Predictions of a model fitted to DFT for materials that may not exist (not simulated directly)

| crystal | symmetry | method | spectral width of the hyperbolic regime [eV] |
|---|---|---|---|
| orthorhombic Nd5Ge2Te2 | Cmce | ML-r2SCAN+rVV10 | 0.000 |